None of the values below was calculated or measured; each is a machine-learned estimate of what the named method would yield. Some random noise has been added.

For reference, the estimated r²SCAN segregation energy (minimum dopant energy over interface sites minus its energy within the semiconductor) for an interface between Ti3Sb and silicon(100) containing substitutional Ga (remark: an idealized interface) is about -1.1 eV.
For one Na atom in an interstitial position sitting between the ScPt3 film and the silicon(111) surface (remark: an idealized interface), the interfacial dopant segregation energy at the estimated r²SCAN level of theory is -1.6 eV.
The estimated r²SCAN data give the segregation energy for one Be atom in place of a host Si atom at the boundary between SiGe(100) and a film of rhenium monosilicide (remark: an idealized interface) as -1.1 eV.
For the segregation energy (dopant energy at the best interface site minus that inside the semiconductor) of hafnium on germanium(110) with one Sc atom in an interstitial position at the interface (remark: an idealized interface), estimated r²SCAN yields -2.7 eV.
Here the segregation energy (final minus initial energy as the dopant leaves the semiconductor interior for the best interface site) for Bi occupying one Ge site at the interface of germanium(100) with an overlayer of trimolybdenum silicide (remark: an idealized interface) is given by estimated r²SCAN as -1.0 eV.
Estimated minimum segregation energy (interface minus semiconductor interior, at the most favourable site) for the YPd3 (relaxed from COD 1522384)/silicon(100) heterointerface hosting one W atom in an interstitial position (remark: an idealized interface) (estimated r²SCAN): about -2.55 eV.
Question: For Mo at an interstitial site at the interface of zirconium monogermanide on SiGe(110) (remark: an idealized interface), what is the dopant segregation energy (best interface site relative to the semiconductor interior, negative if the interface is preferred) in estimated r²SCAN? Answer: -1.44 eV.
In the estimated r²SCAN description of the N_i defect placed at the Ir2Si (Co2Si type)-on-SiGe(100) interface (remark: an idealized interface), the segregation energy per atom (most stable interface position minus a position inside the semiconductor) is about -2.1 eV.
The estimated r²SCAN prediction for the energy of segregation (dopant at the optimal interface site minus dopant in the semiconductor) of Bi at a site normally held by Si where trichromium silicide meets SiGe(100) (remark: an idealized interface) is -1.1 eV.
Note that the estimated r²SCAN best-site segregation energy for an interstitial Nb atom placed at the Sc5Si3-on-silicon(111) interface (remark: an idealized interface) is about -2.3 eV.
For the segregation energy (minimum dopant energy over interface sites minus its energy within the semiconductor) for a single Bi atom replacing Si at the interface that SiGe(100) forms with trichromium silicide (A15) (remark: an idealized interface), the estimated r²SCAN value is -1.20 eV.
[estimated r²SCAN] The bulk-to-interface segregation energy for the YZn/silicon(110) interface with the Co_i defect (remark: an idealized interface) is about -2.4 eV.
